Surrogate-model predictions

compound & space group & system & theory & remark & result \\
\hline
wurtzite GaN & - & nearest-neighbor Ti$_{Ga}$–Y$_{Ga}$ pair & surrogate HSE06 hybrid DFT & - & binding energy E$_b$ for (Ti$_{Ga}$–Y$_{Ga}$)$^{0}$ from Ti$_{Ga}^{0}$ + Y$_{Ga}^{0}$ (positive if bound) 0.14 eV \\
4H-SiC & P6$_3$mc, No. 186 & diffusion of Si-site Sc via Si vacancies, q = +1 & ML-predicted r2SCAN meta-GGA & - & migration barrier 5.62 eV \\
WC-type TaN & P$\bar{6}$m2, No. 187 & diffusion of Ta-site Sc via Ta vacancies & ML-r2SCAN meta-GGA & - & migration barrier 3.7 eV \\
bixbyite In2O3 & Ia-3 & Be on In's site next to W on In's site & ML-HSE06 hybrid DFT & - & binding energy E$_b$ for Fermi energy at the conduction band edge (positive if bound) 1.45 eV \\
GeO2 & P3121 & B migration by the interstitial mechanism, α-quartz, charge -1 & surrogate r2SCAN meta-GGA & - & migration barrier 2.04 eV \\
β-Ga$_2$O$_3$ & - & nearest-neighbor Ti$_{Ga}$–Co$_{i}$ pair & ML-HSE06 hybrid DFT & shallow levels aren't counted & trap level E$_t$ − E$_v$ (2+/+) 3.06 eV \\
cubic diamond (C) & - & nearest-neighbor Ga$_{C}$–Mg$_{C}$ pair & ML-HSE06 hybrid DFT & - & binding energy E$_b$ for (Ga$_{C}$–Mg$_{C}$)$^{+}$ from Ga$_{C}^{0}$ + Mg$_{C}^{+}$ (positive if bound) 4.49 eV \\
monoclinic HfO2 & P21/c & B on Hf's site next to P on Hf's site & ML-HSE06 hybrid DFT & shallow levels aren't counted & trap level E$_t$ − E$_v$ (2+/+) 0.65 eV \\
ZnGaInO$_4$ & P2/m, No. 10 & nearest-neighbor P$_{Ga}$–Cr$_{i}$ pair, long-range-ordered alloy & ML-estimated HSE06 hybrid DFT & shallow levels aren't counted & trap level E$_t$ − E$_v$ (5+/4+) 0.86 eV \\
w-AlN & - & nearest-neighbor Ag$_{Al}$–v$_{Al}$ pair & ML-HSE06 hybrid DFT & - & binding energy E$_b$ for (Ag$_{Al}$–v$_{Al}$)$^{0}$ from Ag$_{Al}^{0}$ + v$_{Al}^{0}$ (positive if bound) 1.41 eV \\
2H-MoS$_2$ & P6$_3$/mmc, No. 194 & nearest-neighbor F$_{S}$–K$_{Mo}$ pair & estimated HSE06 hybrid DFT & shallow levels aren't counted & trap depth E$_c$ − E$_t$ (0/-) 1 eV \\
beta-Si$_3$N$_4$ & P6$_3$/m, No. 176 & nearest-neighbor Fe$_{Si}$–H$_{i}$ pair & ML-HSE06 hybrid DFT & shallow levels aren't counted & trap depth E$_c$ − E$_t$ (0/-) 2.78 eV \\